Surrogate-model predictions:

With ML-r2SCAN+rVV10, we obtain for Y9Sn3Ge4Te6Se2 in P2/m, No. 10 a T_D of 271 K.

Calculations on BaYRu2Ge2 in P4mm, No. 99 with ML-r2SCAN meta-GGA yield a T_D of 258 K.

With ML-r2SCAN meta-GGA, we obtain for TiGeRuGa in F-43m, No. 216 a T_D of 253 K.

With ML-r2SCAN meta-GGA, we obtain for MgGaP in Pnma, No. 62 a T_D of 368 K.

Calculations on MnPt2F6 in P21/c, No. 14 with ML-r2SCAN+U yield a T_D of 206 K.

Calculations on Ba3Pd8Au in R3m, No. 160 with ML-r2SCAN meta-GGA yield a T_D of 203 K.

Calculations on Be3Mn4Ge3O12S in P-43n, No. 218 with ML-r2SCAN+U yield a T_D of 460 K.

Calculations on YScTa15Nb6Al2Ni22 in R3m with ML-r2SCAN meta-GGA yield a T_D of 375 K.